At the ML-r2SCAN+rVV10 level, indium oxyfluoride (Pmmn, orthorhombic) (at 300 K) shows a median lifetime (heat carriers) of 7.5 ps.
According to ML-r2SCAN+U, MgNi(SiO3)2 (I222) (at 300 K) has a median lifetime (heat carriers) of 8.5 ps.
At the ML-r2SCAN+U level, Np3B7O14 (P2, monoclinic) (at 300 K) shows a median lifetime (heat carriers) of 23.8 ps.
At the ML-r2SCAN+rVV10 level, CdGaSbS (R3m, rhombohedral) (at 300 K) shows a median lifetime (heat carriers) of 69 ps.
At the ML-r2SCAN meta-GGA level, NaSmGeO4 (Pnma, orthorhombic) (at 300 K) shows a median lifetime (heat carriers) of 11.8 ps.
According to ML-r2SCAN meta-GGA, Sr2ScGaSe5 (Cmc21) (at 300 K) has a median lifetime (heat carriers) of 9.1 ps.
According to ML-r2SCAN meta-GGA, MgNb6O16 (Cm, monoclinic) (at 300 K) has a median lifetime (heat carriers) of 5.2 ps.
According to ML-r2SCAN meta-GGA, Mg2ZrO4 (P-62m, hexagonal) (at 300 K) has a median lifetime (heat carriers) of 6.7 ps.